These calculated values have been blurred a little, so none is exact.

At the approximate HSE06 + SOC level, the conduction band discontinuity ΔE<sub>c</sub> (positive if higher in ZnTe) for the junction between Hg<sub>0.5</sub>Mg<sub>0.5</sub>Se<sub>0.75</sub>Te<sub>0.25</sub> and zinc telluride, pseudomorphic on GaSb(001) is 1.2 eV.
The short answer is that the approximate HSE06 + SOC conduction band discontinuity ΔE<sub>c</sub> (positive if higher in Al<sub>0.9375</sub>Ga<sub>0.0625</sub>As) for In0.5625Al0.1875Ga0.25P/Al0.9375Ga0.0625As on GaAs(110) is 0.0 eV.
If approximate HSE06 + SOC is used for ZnS0.5Te0.5/Cd0.6875Mg0.3125S on ZnSe0.5Te0.5(001), the resulting conduction band discontinuity ΔE<sub>c</sub> (positive if higher in Cd<sub>0.6875</sub>Mg<sub>0.3125</sub>S) is about -0.64 eV.
For the junction between Ga<sub>0.5625</sub>In<sub>0.4375</sub>As and AlSb<sub>0.4375</sub>As<sub>0.5625</sub>, pseudomorphic on InP(001), approximate HSE06 + SOC gives the conduction band discontinuity ΔE<sub>c</sub> (positive if higher in AlAs<sub>0.5625</sub>Sb<sub>0.4375</sub>) as about 0.79 eV.
The approximate HSE06 + SOC conduction band discontinuity ΔE<sub>c</sub> (positive if higher in Si<sub>0.9375</sub>Ge<sub>0.0625</sub>) for the junction between Ge<sub>0.25</sub>Si<sub>0.75</sub> and Ge<sub>0.0625</sub>Si<sub>0.9375</sub>, pseudomorphic on Si<sub>0.75</sub>Ge<sub>0.25</sub>(110) is about 0.0 eV.
For the conduction band discontinuity ΔE<sub>c</sub> (positive if higher in Si<sub>0.75</sub>Ge<sub>0.15625</sub>Sn<sub>0.09375</sub>) for the junction between Ge<sub>0.875</sub>Si<sub>0.125</sub> and Si<sub>0.75</sub>Ge<sub>0.15625</sub>Sn<sub>0.09375</sub>, pseudomorphic on Si<sub>0.5</sub>Ge<sub>0.5</sub>(001), the approximate HSE06 + SOC value is about -0.1 eV.
Approximate HSE06 + SOC | Ge/AlAs0.875Sb0.125 on GaAs(110) (remark: this method failed a lab check: barrier for electrons) | conduction band discontinuity ΔE<sub>c</sub> (positive if higher in AlAs<sub>0.875</sub>Sb<sub>0.125</sub>) | about -0.18 eV
The conduction band discontinuity ΔE<sub>c</sub> (positive if higher in InP) that approximate HSE06 + SOC assigns to the junction between In<sub>0.5625</sub>Al<sub>0.4375</sub>As<sub>0.9375</sub>P<sub>0.0625</sub> and indium phosphide, pseudomorphic on InP(110) is 0.04 eV.
The approximate HSE06 + SOC result for the conduction band discontinuity ΔE<sub>c</sub> (positive if higher in AlAs<sub>0.75</sub>P<sub>0.25</sub>) of GaAs0.4375P0.5625/AlAs0.75P0.25 on GaAs0.4375P0.5625(001) is about -0.80 eV.
The approximate HSE06 + SOC conduction band discontinuity ΔE<sub>c</sub> (positive if higher in In<sub>0.5625</sub>Al<sub>0.4375</sub>As) for the junction between Al<sub>0.6875</sub>Ga<sub>0.3125</sub>As<sub>0.5</sub>Sb<sub>0.5</sub> and Al<sub>0.4375</sub>In<sub>0.5625</sub>As, pseudomorphic on InP(001) is -0.65 eV.
With exchange and correlation described by approximate HSE06 + SOC, the conduction band discontinuity ΔE<sub>c</sub> (positive if higher in Hg<sub>0.1875</sub>Zn<sub>0.8125</sub>S<sub>0.5</sub>Se<sub>0.5</sub>) for the junction between Mg<sub>0.9375</sub>Cd<sub>0.0625</sub>S and Hg<sub>0.1875</sub>Zn<sub>0.8125</sub>S<sub>0.5</sub>Se<sub>0.5</sub>, pseudomorphic on ZnSe(001) is -1.06 eV.
The predicted conduction band discontinuity ΔE<sub>c</sub> (positive if higher in In<sub>0.5625</sub>Al<sub>0.4375</sub>P) for the junction between Ga<sub>0.375</sub>In<sub>0.625</sub>As and Al<sub>0.4375</sub>In<sub>0.5625</sub>P, pseudomorphic on InP(110), using approximate HSE06 + SOC, is 0.6 eV.
Evaluating the conduction band discontinuity ΔE<sub>c</sub> (positive if higher in Hg<sub>0.25</sub>Zn<sub>0.75</sub>S<sub>0.875</sub>Te<sub>0.125</sub>) for the junction between Zn<sub>0.5625</sub>Mg<sub>0.4375</sub>S<sub>0.125</sub>Se<sub>0.875</sub> and Hg<sub>0.25</sub>Zn<sub>0.75</sub>S<sub>0.875</sub>Te<sub>0.125</sub>, pseudomorphic on GaAs(001) with approximate HSE06 + SOC gives about -0.5 eV.
Going by approximate HSE06 + SOC, the conduction band discontinuity ΔE<sub>c</sub> (positive if higher in Cd<sub>0.25</sub>Mg<sub>0.75</sub>Te) for the junction between indium antimonide and Mg<sub>0.75</sub>Cd<sub>0.25</sub>Te, pseudomorphic on InSb(110) (remark: this method failed a lab check: barrier for electrons) should be 0.83 eV.
Density functional theory with approximate HSE06 + SOC puts the conduction band discontinuity ΔE<sub>c</sub> (positive if higher in In<sub>0.625</sub>Al<sub>0.375</sub>Sb) for the junction between InSb<sub>0.75</sub>As<sub>0.25</sub> and Al<sub>0.375</sub>In<sub>0.625</sub>Sb, pseudomorphic on InAs<sub>0.25</sub>Sb<sub>0.75</sub>(001) (remark: a layer has next to no gap) at about 0.66 eV.
Estimated conduction band discontinuity ΔE<sub>c</sub> (positive if higher in β-Al<sub>0.5</sub>Ga<sub>1.5</sub>O<sub>3</sub>) for the junction between β-Ga<sub>0.5</sub>Al<sub>1.5</sub>O<sub>3</sub> and β-Ga<sub>1.5</sub>Al<sub>0.5</sub>O<sub>3</sub>, pseudomorphic on β-Al<sub>1.5</sub>Ga<sub>0.5</sub>O<sub>3</sub>(010) (approximate dielectric-dependent hybrid + SOC): about -1.0 eV.
